Task: estimate the ML-r²SCAN+rVV10 result for amorphous TiSiYOx (Ti:Si:Y = 61:27:12) (remark: a learned potential made the glass).
Answer: E-modulus 101 GPa

Q: What does ML-r²SCAN+rVV10 give for a (001) slab of LiInAlGeSb (P2_1, monoclinic) (from the bulk band edges)?
A: The IP is 4.2 eV.

Task: estimate the ML-r²SCAN with HSE06 band edges result for ErPt2 on Ga2AsP(110) (remark: this method failed a lab check; 4f levels left out).
Answer: n-type Schottky barrier 1.0 eV

Q: What does ML-r²SCAN give for ZnSbO3Cl (R-3, rhombohedral)?
A: The electronic contribution to the dielectric constant from r2SCAN is 3.2.